Properties predicted by machine learning.

Zr3Cr2In in P63/mmc by ML-r2SCAN meta-GGA => Js 0.009 T
monoclinic Mg10 Ni45 Pd3 Rh2 in Pc, monoclinic by ML-r2SCAN meta-GGA => Js 0.421 T
W6Ru7Si in R-3 by ML-r2SCAN meta-GGA => Js 0.020 T
rhombohedral O6 Sr2 U1 Zn1 in R3, rhombohedral by ML-r2SCAN+U => Js 0.043 T